Machine-learning estimates, not calculations

Compound  Symmetry  System  Theory  Remark  -2/-3 thermodynamic level below the CBM [eV]
hexagonal La2O3  P-3m1  La vacancy directly beside one Co atom in an interstitial position  estimated HSE06  shallow levels aren't counted  0.75